# Approximate values from a learned model for known or invented materials (not calculations)

formula	symmetry	theory	remark	result
Mn2 Sc1 Si2	Pbcm, No. 57	ML-r2SCAN meta-GGA	-	shear modulus 92 GPa
amorphous 74.6SiO2–17.3BaO–5.4Al2O3–2.7P2O5 (mol%)	-	ML-r2SCAN+rVV10	a learned potential made the glass	density (d) 2.93 g/cm3